Estimated by a model fitted to DFT

{"formula": "Pd2Si (10-10) [P-62m] on KI (110) [Fm-3m]", "xc": "surrogate r2SCAN+rVV10", "remark": "this method failed a lab check: work of separation", "work of separation per unit area [J/m²]": 0.6}